Machine-learning estimates, not calculations

monoclinic Nb$_2$Se$_3$(10$\bar{1}$) on top of cubic BaS(100) | estimated r²SCAN+rVV10 (remark: this method failed a lab check: work of separation) | work of separation 0.43 J/m2
tetragonal HfO$_2$(001) on top of orthorhombic Y$_3$GaO$_6$(110) | estimated r²SCAN+rVV10 | work of separation 1.54 J/m2
rhombohedral RbTbSe$_2$(0001) on top of PbFCl-type BaHCl(001) | estimated r²SCAN+rVV10 | work of separation 0.15 J/m2
cubic La(100) on top of orthorhombic Pd$_3$B(001) | estimated r²SCAN+rVV10 | work of separation 3.22 J/m2
hexagonal TiSe(10$\bar{1}$0) on top of orthorhombic CaTi$_2$O$_4$(001) | estimated r²SCAN+rVV10 | work of separation 1.02 J/m2
Sb(0001) on ZrC(001) (rock salt structure) | estimated r²SCAN+rVV10 (remark: this method has passed no lab check, and failed one on pairs that react) | work of separation 0.77 J/m2
P4/mmm TaRu(101) on C2/m NbSb2(001) | estimated r²SCAN+rVV10 | work of separation 3.56 J/m2
orthorhombic LaGaO$_3$(001) on top of cubic Li$_2$S(110) | estimated r²SCAN+rVV10 | work of separation 1.52 J/m2
monoclinic Cu$_2$SiS$_3$(010) on top of rhombohedral Sr$_2$NBr(10$\bar{1}$1) | estimated r²SCAN+rVV10 | work of separation 0.61 J/m2
tetragonal NbAs(001) on top of tetragonal Ca$_4$Sb$_2$O(001) | estimated r²SCAN+rVV10 (remark: this method failed a lab check: work of separation) | work of separation 2.03 J/m2
Sc(0001)/Al-terminated LiAlO$_2$(101) (γ-LiAlO2 type) stack | estimated r²SCAN+rVV10 (remark: this method failed a lab check: a work of adhesion's change between two substrates) | work of separation 2.55 J/m2
cubic CoSi$_2$(111) on top of cubic CeO$_2$(110) | estimated r²SCAN+rVV10 (remark: this method failed a lab check: work of separation) | work of separation 1.35 J/m2
Pnma Pt2Ge3(100) on F-43m BeS(111)A | estimated r²SCAN+rVV10 (remark: this method failed a lab check: work of separation) | work of separation 1.34 J/m2
Pm-3m LaZn(100) on Fm-3m DyH2(111) | estimated r²SCAN+rVV10 | work of separation 1.47 J/m2
cubic ZnS(110) on top of C-type Tm$_2$O$_3$(110) | estimated r²SCAN+rVV10 | work of separation 1.3 J/m2
tetragonal PaAs$_2$(001) on top of orthorhombic ThS$_2$(100) | estimated r²SCAN+rVV10 (remark: this method failed a lab check: work of separation) | work of separation 1.05 J/m2